Estimated by a model fitted to DFT

surrogate r2SCAN+rVV10 predicts that fcc Pd(111) deposited on CsCl-type NdCd(110) has an ideal work of separation (W_sep) of 3.75 J m⁻².
surrogate r2SCAN+rVV10 gives P4/mcc NbTe4(111) on Im-3m V(100) an ideal work of separation (W_sep) of 3.13 J m⁻².
surrogate r2SCAN+rVV10 gives bcc Ta(110) deposited on rhombohedral NaTlO2(10-14) (remark: this method failed a lab check: work of separation) an ideal work of separation (W_sep) of 4.43 J m⁻².
surrogate r2SCAN+rVV10 gives R-3m PdCoO2(01-15) on P63/mmc Hf(10-11) an ideal work of separation (W_sep) of 4.96 J m⁻².
surrogate r2SCAN+rVV10 predicts that cubic ScSe(100) deposited on hexagonal NiSb(10-11) has an ideal work of separation (W_sep) of 1.8 J m⁻².
surrogate r2SCAN+rVV10 predicts that orthorhombic MgSiN2(100) deposited on tetragonal CaMoO4(101) has an ideal work of separation (W_sep) of 1.45 J m⁻².
surrogate r2SCAN+rVV10 predicts that fcc Pb(110) deposited on cubic PbSe(110) (remark: this method failed a lab check: work of separation) has an ideal work of separation (W_sep) of 0.67 J m⁻².
surrogate r2SCAN+rVV10 predicts that Ga(010) on TiO2(110) (brookite structure) (remark: this method failed a lab check: a work of adhesion's change between two substrates) has a separation work of 0.66 J m⁻².
surrogate r2SCAN+rVV10 predicts that hexagonal ZrB2(11-20) deposited on trigonal BaMg2As2(10-11) (remark: this method failed a lab check: work of separation) has an ideal work of separation (W_sep) of 1.36 J m⁻².
surrogate r2SCAN+rVV10 gives hcp Er(10-11) deposited on hexagonal Mo2GaC(0001) an ideal work of separation (W_sep) of 3.9 J m⁻².
surrogate r2SCAN+rVV10 predicts that Pm-3m TiRe(110) on Pm-3m Ti3InN(100) has an ideal work of separation (W_sep) of 4.24 J m⁻².
surrogate r2SCAN+rVV10 gives monoclinic NbSb2(10-1) deposited on tetragonal Hf3Si2(110) an ideal work of separation (W_sep) of 3.4 J m⁻².
surrogate r2SCAN+rVV10 predicts that cubic CoCr2O4(100) deposited on defect chalcopyrite ZnIn2Se4(001) has an ideal work of separation (W_sep) of 1.32 J m⁻².
surrogate r2SCAN+rVV10 gives P6/mmm ThIr5(0001) on P63mc BeO(10-10) (remark: this method failed a lab check: work of separation) an ideal work of separation (W_sep) of 1.63 J m⁻².
surrogate r2SCAN+rVV10 gives P-3m1 Ni2In3(0001) on Fm-3m Co2FeAl(111) an ideal work of separation (W_sep) of 2.94 J m⁻².
surrogate r2SCAN+rVV10 gives I41/amd Mg2NF(001) on P4/nmm NdOCl(001) an ideal work of separation (W_sep) of 0.55 J m⁻².
surrogate r2SCAN+rVV10 predicts that Fd-3m Ge(110) on Pbcm CaNb2O4(100) has an ideal work of separation (W_sep) of 1.34 J m⁻².
surrogate r2SCAN+rVV10 predicts that P42/nmc HfO2(001) on Fm-3m BaTe(100) has an ideal work of separation (W_sep) of 0.83 J m⁻².
surrogate r2SCAN+rVV10 gives tetragonal WB(001) deposited on monoclinic Pt3Si(10-1) an ideal work of separation (W_sep) of 3.46 J m⁻².
surrogate r2SCAN+rVV10 gives fcc Cu(111) deposited on cubic MgAu(110) an ideal work of separation (W_sep) of 2.54 J m⁻².
surrogate r2SCAN+rVV10 gives P2/c MgWO4(110) on R-3c Ba3W2O9(01-12) an ideal work of separation (W_sep) of 0.77 J m⁻².
surrogate r2SCAN+rVV10 predicts that a Ni(111) coating on tetragonal zirconia-type HfO2(001) (remark: this method failed a lab check: a work of adhesion's change between two substrates) has a separation work of 1.37 J m⁻².
surrogate r2SCAN+rVV10 gives Pm-3m FeCo(110) on I-42m Ag2BaGeS4(110) (remark: this method failed a lab check: work of separation) an ideal work of separation (W_sep) of 1.7 J m⁻².
surrogate r2SCAN+rVV10 gives V(110) on Sr-ended SrZrO3(101) (orthorhombic perovskite structure) (remark: this method failed a lab check: a work of adhesion's change between two substrates) a separation work of 1.71 J m⁻².